Estimates, from a fitted model

IIRC the ML-estimated elastic constant C44 of NI is around 7.9 GPa.
Pb$_{0.95}$Sr$_{0.05}$TiO$_3$? ML-estimated band gap E_g is 3.48 eV.